# Surrogate-model predictions for materials that may not exist (not first-principles results)

According to ML-DFT-r2SCAN, monoclinic Ca3Zn4Ga2 (C2/m) has an unscreened plasma frequency of 4.21 eV.
According to ML-DFT-r2SCAN, tetragonal NbPd2Cu (I4/mmm) has an unscreened plasma frequency of 3.19 eV.
According to ML-DFT-r2SCAN, rhombohedral Cu8ZnIn3 (R3m) has an unscreened plasma frequency of 6.74 eV.
According to ML-DFT-r2SCAN, cubic Mn7As7Rh8Au8 (F-43m) has an unscreened plasma frequency of 3.07 eV.